Estimated by a model fitted to DFT

[ML-estimated r²SCAN+rVV10] L12 VRh₃(111) on top of tetragonal WSi₂(110): W_sep = 4.98 J m⁻²
[ML-estimated r²SCAN+rVV10] L21 Co₂MnAl(100) on top of cubic HfN(100): W_sep = 3.03 J m⁻²
[ML-estimated r²SCAN+rVV10] orthorhombic W₂C(101) on top of hexagonal Dy(0001): W_sep = 4.13 J m⁻²
[ML-estimated r²SCAN+rVV10] I41/amd TiO2(101) on Cmcm NaAlF4(010): W_sep = 0.45 J m⁻²
[ML-estimated r²SCAN+rVV10] Zn(0001) on PtCoO2(01−12) (delafossite structure) (remark: this method has passed no lab check, and failed one on pairs that react): W_sep = 1.49 J m⁻²
[ML-estimated r²SCAN+rVV10] Pd(111) on rock salt-type TiC(110) (remark: this method has passed no lab check, and failed one on pairs that react): W_sep = 4.36 J m⁻²
[ML-estimated r²SCAN+rVV10] fcc Ni(111) on top of orthorhombic Y₃GaO₆(110) (remark: this method failed a lab check: work of separation): W_sep = 1.13 J m⁻²
[ML-estimated r²SCAN+rVV10] hexagonal MoTe₂(0001) on top of tetragonal Ba₂SnO₄(001): W_sep = 0.37 J m⁻²
[ML-estimated r²SCAN+rVV10] orthorhombic Ni₂Ge(001) on top of cubic Co₂MnSi(211): W_sep = 4.48 J m⁻²
[ML-estimated r²SCAN+rVV10] cubic V₃Sn(100) on top of layered LiNbO₂(0001) (remark: this method failed a lab check: work of separation): W_sep = 1.15 J m⁻²
[ML-estimated r²SCAN+rVV10] L12 CuAu₃(111) on top of tetragonal Ta₂Si(112): W_sep = 3.82 J m⁻²
[ML-estimated r²SCAN+rVV10] tetragonal Ba₂Nb₅O₉(001) on top of rhombohedral PdCoO₂(011̄2): W_sep = 1.83 J m⁻²
[ML-estimated r²SCAN+rVV10] orthorhombic SrSn(001) on top of hexagonal GdInO₃(101̄0) (remark: this method failed a lab check: work of separation): W_sep = 1.1 J m⁻²
[ML-estimated r²SCAN+rVV10] orthorhombic SrSn(111) on top of hexagonal Ti₂GaC(0001): W_sep = 2.36 J m⁻²
[ML-estimated r²SCAN+rVV10] cubic RhSi(111) on top of trigonal TiTe₂(0001): W_sep = 1.66 J m⁻²
[ML-estimated r²SCAN+rVV10] tetragonal ZrO₂(100) on top of cubic BaO(100): W_sep = 1.04 J m⁻²
[ML-estimated r²SCAN+rVV10] tetragonal V₈N(100) on top of D0a TaNi₃(010): W_sep = 5.39 J m⁻²
[ML-estimated r²SCAN+rVV10] P42/mnm TaO2(101) on R-3m KPrS2(10-14) (remark: this method failed a lab check: work of separation): W_sep = 0.64 J m⁻²
[ML-estimated r²SCAN+rVV10] trigonal Ta₂C(0001) on top of bcc Ta(110): W_sep = 5.83 J m⁻²
[ML-estimated r²SCAN+rVV10] orthorhombic ScGe₂(010) on top of orthorhombic Sr₃Sn₂O₇(100) (remark: this method failed a lab check: work of separation): W_sep = 1.04 J m⁻²
[ML-estimated r²SCAN+rVV10] cubic PbS(100) on top of cubic SnTe(100): W_sep = 0.38 J m⁻²
[ML-estimated r²SCAN+rVV10] TaN(101̄0) (P6̄m2) on top of hexagonal SrAgP(101̄2) (remark: this method failed a lab check: work of separation): W_sep = 1.27 J m⁻²
[ML-estimated r²SCAN+rVV10] Ru(0001) on rock salt-type KCl(110) (remark: this method failed a lab check: a work of adhesion's change between two substrates): W_sep = 0.58 J m⁻²
[ML-estimated r²SCAN+rVV10] hexagonal Nb₂GaC(0001) on top of cubic TbHg(111): W_sep = 3.33 J m⁻²
[ML-estimated r²SCAN+rVV10] P63/mmc Zr3Al3C5(0001) on Pmc21 ScAlN2(100) [wurtzite (11-20)] (remark: this method failed a lab check: work of separation): W_sep = 2.5 J m⁻²
[ML-estimated r²SCAN+rVV10] Co(0001) on orthorhombic perovskite-type LaInO₃(001) (remark: this method failed a lab check: a work of adhesion's change between two substrates): W_sep = 1.81 J m⁻²
[ML-estimated r²SCAN+rVV10] bcc Cr(110) on top of orthorhombic YGe₃(001): W_sep = 2.94 J m⁻²
[ML-estimated r²SCAN+rVV10] hexagonal Ho(101̄0) on top of α-Pt₂Si(112): W_sep = 4 J m⁻²
[ML-estimated r²SCAN+rVV10] cubic DyH₂(111) on top of cubic Pd₃Sn(111): W_sep = 2.33 J m⁻²
[ML-estimated r²SCAN+rVV10] cubic YIr₂(110) on top of fcc Th(110): W_sep = 4.24 J m⁻²
[ML-estimated r²SCAN+rVV10] trigonal HfS₂(0001) on top of rhombohedral ZnPdF₆(0001): W_sep = 0.29 J m⁻²
[ML-estimated r²SCAN+rVV10] CsCl-type PrHg(100) on top of A-type Nd₂O₃(0001) (remark: this method failed a lab check: work of separation): W_sep = 1.23 J m⁻²